Na2MgTe2 (space group Ibam), (010) surface | ML-r²SCAN+rVV10 | surface energy 0.29 J/m²
AlGaAs (Al fraction 0.75)/CdMgS (Cd fraction 0.25) heterojunction on a (110) InP substrate | ML-HSE06+SOC (remark: this method failed a lab check) | electron barrier from the first layer into the second -0.22 eV
Sr$_{3}$Ho$_{2}$Pb$_{9}$S$_{15}$ (space group #21), vacancy on the S sublattice ($\mathrm{V_{S}}$), under the most favorable growth conditions for the defect | ML-r²SCAN+rVV10 with HSE06 band edges (remark: further charges may be stable) | formation energy with Fermi level in mid gap 1.08 eV
Y7O7(O3)(O2)3 (space group Cm) | ML-r2SCAN meta-GGA | bulk modulus 121 GPa
Sc$_{3}$Co$_{3}$GeAs$_{2}$ (space group #189), (10$\bar{1}$1) surface | ML-r2SCAN meta-GGA | surface energy 1.68 J/m²
Ca$_{3}$HoPt$_{4}$ (space group #123), neutral vacancy on the Ca sublattice ($\mathrm{V_{Ca}}$), calcium-rich environment | ML-r2SCAN meta-GGA | defect formation energy 2.99 eV
amorphous SiO$_{2}$/HfO$_{2}$ gate stack with 75% B–25% Gd oxide dipole layer | ML-r2SCAN meta-GGA (remark: a learned potential made the glass; this method failed a lab check; the HfO2 is largely crystalline) | threshold shift -0.263 V
LaSi6 (space group Cmcm), (010) surface | ML-r2SCAN meta-GGA | surface energy 0.79 J/m²
(NH$_{4}$)$_{8}$Pu(TeBr$_{6}$)$_{3}$Br$_{6}$ (space group #221) | ML-HSE06+D3 | predicted band gap 1.22 eV
DyY$_{3}$Mg$_{2}$Te$_{2}$O$_{6}$ (space group #4), (001) surface | an ML model of the study of adsorption in HSE06 (starting from r²SCAN+rVV10's structures) | adsorption energy of H by HSE06 0.33 eV
Ca$_{3}$La$_{2}$Ni$_{7}$ (space group #164), (10$\bar{1}$0) surface | ML-r2SCAN meta-GGA | work function 2.69 eV
TlNbI3Br3 (space group R3) | ML-r²SCAN+rVV10 | bulk modulus 12.4 GPa